Surrogate-model predictions

When the GaSb(110)/KBr(100) interface is calculated with surrogate r²SCAN+rVV10, the work of separation is 0.16 J/m^2.
When the Pd(111)/Li$_3$N(11-20) interface is calculated with surrogate r²SCAN+rVV10 (remark: this method failed a lab check: work of separation), the work of separation is 2.51 J/m^2.
When the Y$_2$BiO$_2$(101)/Sn(110) interface is calculated with surrogate r²SCAN+rVV10, the work of separation is 1 J/m^2.
We ran surrogate r²SCAN+rVV10 on the Au(110)/rhombohedral Ga$_2$O$_3$(01-12) interface (remark: this method failed a lab check: work of separation) and found that its work of separation is 1.08 J/m^2.